# Predictions of a model fitted to DFT for materials that may not exist

Calculations on Gd2 O9 Pb1 Ta2 (space group Cmc21) with ML-DFT-r2SCAN yield a static dielectric constant κ of 53.9.

Calculations on Y2NiZn3 (space group P63/mmc) with ML-DFT-r2SCAN yield an ωp of 3.76 eV.

Calculations on the In4 La1 Pt2 Sn2 Y3(001) surface (space group Amm2) with ML-DFT-r2SCAN yield a work function Φ of 3.37 eV.

Calculations on Ge1 Mg2 P4 Sn1 (space group I-4) with ML-r2SCAN+rVV10 yield a bulk modulus of 68 GPa.

With ML-r2SCAN+rVV10 with HSE06 band edges, we obtain for I4/mcm Ta2B(101) on P42/mnm ZnF2(100), fit 2 (remark: this method failed a lab check) an n-type Schottky barrier of 1.06 eV.

With ML-DFT-r2SCAN, we obtain for F8 In1 Li2 Rh1 (space group P21212) a predicted bandgap of 2.27 eV.

Calculations on BeO (11-20) with a SrTl (111) overlayer with ML-r2SCAN+rVV10 with HSE06 band edges (remark: this method failed a lab check) yield an n-type Schottky barrier of 3.99 eV.

Calculations on the (001) surface of LaIrPd (space group Imma) with ML-DFT-r2SCAN yield a γ_surf of 1.40 J/m2.

Calculations on ZnGa2O4 (110) with a GeSe (100) overlayer with ML-r2SCAN+rVV10 with HSE06 band edges yield a hole barrier from GeSe into ZnGa2O4 of 3.42 eV.

Calculations on In2 Mg1 O4 (space group Pnma) with ML-PBEsol+U yield a high-frequency dielectric constant of 4.46.

With ML-r2SCAN+rVV10, we obtain for Cs4K6Y5Np5Te20 (space group P2/m) a predicted bandgap of 0.67 eV.

With ML-r2SCAN+U, we obtain for H1 Mn1 Na1 O5 S1 (space group P21/c) a me* of 0.51 m0.

With ML-r2SCAN+rVV10, we obtain for amorphous Y38Te26Se36 (remark: a learned potential made the glass) a formation energy relative to the pure elements of -1.46 eV/atom.

Calculations on Li_Zn in O6 P2 Zn1 (space group C2/c) with ML-DFT-HSE06 (remark: further charges may be stable) yield a (0/−) acceptor level above the valence band of 0.76 eV.

With an ML model of a dielectric-dependent hybrid+SOC, we obtain for K0.5Ag0.5NbO3/PbSn0.25Ti0.75O3 on PrScO3(001) (remark: this method failed a lab check) an electron barrier from K0.5Ag0.5NbO3 into PbSn0.25Ti0.75O3 of 0.33 eV.

Calculations on As4 Hg5 Rh2 (space group P-62m) with ML-DFT-r2SCAN yield an electron-phonon resistivity at 300 K of 93 micro-ohm cm.